{"compound": "Hg₂SiS₄", "space_group": "I4̄2m, No. 121", "method": "ML-r2SCAN", "energy separation ΔE to the next valence band [eV]": 0.17}
{"compound": "RbNa₂GaO₃", "space_group": "Cmcm, No. 63", "method": "ML-r2SCAN", "energy separation ΔE to the next valence band [eV]": 0.00}
{"compound": "AuCrGeS3", "space_group": "Cmcm", "method": "ML-r²SCAN+rVV10", "energy separation ΔE to the next valence band [eV]": 0.28}
{"compound": "Fr2Ca2Tl2ZnS5", "space_group": "P-1", "method": "ML-r²SCAN+rVV10", "energy separation ΔE to the next valence band [eV]": 0.10}
{"compound": "Pb2SnCl8", "space_group": "C2/m", "method": "ML-r2SCAN", "energy separation ΔE to the next valence band [eV]": 0.06}
{"compound": "Fr₂KSbBr₆", "space_group": "Fm3̄m, No. 225", "method": "ML-r²SCAN+rVV10", "energy separation ΔE to the next valence band [eV]": 0.90}
{"compound": "La₅C₃N₉", "space_group": "Aea2, No. 41", "method": "ML-r2SCAN", "energy separation ΔE to the next valence band [eV]": 0.05}
{"compound": "RbLiAg2Cl4", "space_group": "I222", "method": "ML-r²SCAN+rVV10", "energy separation ΔE to the next valence band [eV]": 1.40}